Output of a DFT surrogate for known or invented materials.

[ML-r²SCAN] amorphous SiO2/HfO2 with an oxide layer of 75% Ga and 25% Y (remark: a learned potential made the glass; this method failed a lab check; the HfO2 is largely crystalline): Vth change = -0.03 V
[ML-r²SCAN] (Gd,La)Ox-inserted amorphous SiO2/HfO2 (inserted cations: 50% Gd, 50% La) (remark: a learned potential made the glass; this method failed a lab check; the HfO2 is largely crystalline): Vth change = -0.56 V